Surrogate-model predictions

## PdGe(011) on Au₂O₃(010)
ML-predicted r²SCAN+rVV10 results
remark: this method failed a lab check: work of separation
separation work: 2.79 J m-2

## BaF₂(110)–Na(110) interface
ML-predicted r²SCAN+rVV10 results
remark: this method failed a lab check: a work of adhesion's change between two substrates
ideal work of separation (W_sep): 0.37 J m-2

## FeAl₆(100) on Mg₂Si(110)
ML-predicted r²SCAN+rVV10 results
remark: this method failed a lab check: work of separation
separation work: 1.54 J m-2

## NbIr(101) on K₂Te(110)
ML-predicted r²SCAN+rVV10 results
remark: this method failed a lab check: work of separation
separation work: 1 J m-2